Surrogate-model predictions

estimated hybrid DFT (HSE06) run on monoclinic HfO2, complex of Hf-site Li and O-site S (Li_Hf–S_O) finished: binding energy (positive if they attract) (Li_Hf(-1) + S_O(+2) → Li_Hf–S_O(+1)) = 4.89 eV